Values estimated by a neural network (not simulated directly)

Cu₂RaSrAs₂ (space group Iba2) was studied in ML-r2SCAN meta-GGA, where its effective mass of holes equals 0.275 mₑ.
AlZnAsS (space group Cc) was studied in ML-r2SCAN meta-GGA, where its effective mass of holes equals 0.54 mₑ.
K4Ta2Te8Se7 (space group P-1) was studied in ML-r2SCAN+rVV10, where its effective mass of holes equals 2.18 mₑ.
Within ML-r2SCAN+rVV10, LuGdRb₂O₄ (space group P2/m) is found to have an effective mass of holes of 2.22 mₑ.
CdLiKO₂ (space group C2/m) was studied in ML-r2SCAN meta-GGA, where its effective mass of holes equals 2.87 mₑ.
Hg₂Mg₆BaS₉ (space group Ibca) was studied in ML-r2SCAN meta-GGA, where its effective mass of holes equals 1.22 mₑ.
ZrCuCsSe₃ (space group Cmcm) was studied in ML-r2SCAN+rVV10, where its effective mass of holes equals 0.47 mₑ.
Within ML-r2SCAN+U+rVV10, Cu2PuCl8 (space group P-1) is found to have an effective mass of holes of 6.0 mₑ.
Within ML-r2SCAN+U, CrVSr₂O₆ (space group Fm3̄m) is found to have an effective mass of holes of 2.59 mₑ.
MoO₂Cl₂·H₂O (space group Pmn2₁) was studied in ML-r2SCAN+rVV10, where its effective mass of holes equals 4.5 mₑ.
NaTl2Cd(PO4)3 (space group C2/c) was studied in ML-r2SCAN+rVV10, where its effective mass of holes equals 3.5 mₑ.
CrNaP₂SeS₆ (space group C2) was studied in ML-r2SCAN+rVV10, where its effective mass of holes equals 3.12 mₑ.